# A fitted model's guesses

ML-r²SCAN+rVV10 predicts that Na3Ga5Ag2Te6Se4 (P21/m) has a formation energy per atom of -0.63 eV/atom.